Machine-learning estimates

[ML-hybrid DFT (HSE06)] monoclinic Rb3KNp2Te6 (No. 12), (001) slab, from the bulk band edges: ionisation energy = 3.05 eV
[ML-hybrid DFT (HSE06)] SrHfGe2O7 (Cmcm), (001) surface, from the bulk band edges: ionisation energy = 7.38 eV
[ML-hybrid DFT (HSE06)] CuGaSnSe4 (I-4), (100) surface, from the bulk band edges: ionisation energy = 6.24 eV
[ML-hybrid DFT (HSE06)] Ba2OClF (P3m1), (11-22) surface, from the bulk band edges: ionisation energy = 5.08 eV